Estimates for ideal, clean interfaces

Within ML-estimated r²SCAN+rVV10, Fm-3m HgPo(110) on P63mc InN(11-20) (remark: this method failed a lab check: work of separation) is found to have a work of separation per unit area of 1.21 J/m2. Within ML-estimated r²SCAN+rVV10, the P6_422 TaSi2(10-10)/I-42d AgAlTe2(101) interface (remark: this method failed a lab check: work of separation) is found to have a work of separation per unit area of 1.37 J/m2. Within ML-estimated r²SCAN+rVV10, I4/mmm Ba2HfS4(001) on F-43m BAs(110) is found to have a work of separation per unit area of 0.7 J/m2. Pnma Cr3C2(101) on Fm-3m LaP(100) was studied in ML-estimated r²SCAN+rVV10 (remark: this method failed a lab check: work of separation), where its work of separation per unit area equals 2.6 J/m2. Within ML-estimated r²SCAN+rVV10, the I4/mcm Ir3Si(110)/P6_3mc ZnS(10-10) [4H polytype] interface (remark: this method failed a lab check: work of separation) is found to have a work of separation per unit area of 2.25 J/m2. the Im-3m Li(110)/Pm-3n Nb3Au(100) interface was studied in ML-estimated r²SCAN+rVV10, where its work of separation per unit area equals 2.14 J/m2. Within ML-estimated r²SCAN+rVV10, Pnma SrRuO3(100) on P-421c Pd4Se(100) is found to have a work of separation per unit area of 2.13 J/m2. WB(110) (α-MoB structure) covered by CuAu(101) was studied in ML-estimated r²SCAN+rVV10 (remark: this method has passed no lab check, and failed one on pairs that react), where its interface separation energy equals 2.7 J/m2.